Surrogate-model predictions for possibly hypothetical materials

ML-r2SCAN+rVV10 and r2SCAN gives Mg2Sn2AsP3 (space group C2) a maximum effective transverse piezoelectric coefficient e_31,f of 0.141 C/m2.